{"compound": "NaCrI₄", "space_group": "Imma", "method": "ML-r2SCAN+U shifted to the HSE06 gap", "ideal solar cell efficiency η (thickness L = 0.5 μm, direct absorption) [%]": 23.7}
{"compound": "Ta₂FeSi₆₄As₂Ru₂", "space_group": "P1̄", "method": "ML-r2SCAN shifted to the HSE06 gap", "optical birefringence (λ → ∞)": 0.118}
{"compound": "KMn3CrSe5", "space_group": "Ama2", "method": "ML-HSE", "FM stabilisation energy against the most favourable competing order [meV per magnetic atom]": -124}
{"compound": "CaZn2O3", "space_group": "Immm", "method": "ML-r²SCAN", "cohesion energy [eV atom⁻¹]": 4.33}
{"compound": "Ca₂GaSnN", "space_group": "P2₁/m", "method": "ML-r2SCAN+rVV10", "Debye temperature (Θ_D) [K]": 339}
{"compound": "RaCu3S3", "space_group": "R-3", "method": "ML-r²SCAN", "lowest plasmon energy [eV]": 0.9}
{"compound": "SrMnH₉", "space_group": "Cmcm", "method": "ML-r²SCAN", "α_e": 3.9}
{"compound": "NdAc2O4Cl", "space_group": "P4/mmm", "method": "ML-r2SCAN shifted to the HSE06 gap", "remark": "4f levels left out", "estimated absorption edge offset above E_g [eV]": 0.778}
{"compound": "cesium lead trifluoride", "space_group": "Pnma", "system": "(011) slab, from the bulk band edges", "method": "ML-HSE", "electron affinity χ [eV]": 1.25}
{"compound": "La₇ScInNi₄", "space_group": "I4/m", "method": "ML-r²SCAN", "saturation magnetisation μ_0M_s [T]": 0.029}
{"compound": "MgSrPtO₄", "space_group": "Imma", "method": "ML-r²SCAN", "electron polaron mass [m_e]": 1.71}
{"compound": "C6H10CdCl4Br2", "space_group": "P21/c", "method": "ML-r2SCAN+rVV10", "bandgap pressure coefficient α_P [meV/GPa]": 9}
{"compound": "RbNa₂AsO₄", "space_group": "P4/mmm", "method": "ML-r²SCAN", "ionic dielectric constant ε_ion": 4.42}
{"compound": "Fe₄Al₅Sb", "space_group": "P4/nmm", "method": "ML-r²SCAN", "FM stabilisation energy against the most favourable competing order [meV per magnetic atom]": -23}
{"compound": "Ta₂VN₅", "space_group": "P2₁/c", "method": "ML-r2SCAN+rVV10", "cell volume per atom [A^3/atom]": 11.5}
{"compound": "CaYZnPt", "space_group": "Amm2", "method": "ML-r²SCAN", "absorptive part of the interband relative permittivity at 3 eV": 7.20}
{"compound": "AgAu₅Sn₆", "space_group": "C2/m", "method": "ML-r²SCAN", "ω_p,min [eV]": 6.99}
{"compound": "Y₃Au₆Ga₂", "space_group": "Im3̄m", "method": "ML-r²SCAN", "solar absorptance of an opaque sample [%]": 37.0}
{"compound": "LiInHfO₄", "space_group": "Pnma", "system": "temp. 300 K", "method": "ML-r²SCAN", "median relaxation time of heat-carrying phonons [ps]": 7.6}
{"compound": "MnZrSeO6", "space_group": "P42nm", "method": "ML-r2SCAN+U", "highest spin moment in any atom-centred sphere [Bohr magnetons]": 4.16}
{"compound": "Ag₃Au₁₂Hf", "space_group": "I4₁22", "method": "ML-r²SCAN", "imaginary part of the dielectric function at 633 nm": 11.3}
{"compound": "Pd₁₄AgSn", "space_group": "P4/mmm", "method": "ML-r²SCAN", "ρ_0λ product [×10⁻¹⁶ Ω m²]": 10.0}
{"compound": "Zn₃Rh₇", "space_group": "C2/m", "method": "ML-r²SCAN", "intensity reflection coefficient at 550 nm [%]": 71.8}
{"compound": "WNiAu", "space_group": "P4/nmm", "method": "ML-r²SCAN", "unscreened Drude plasma frequency ħω_p [eV]": 5.29}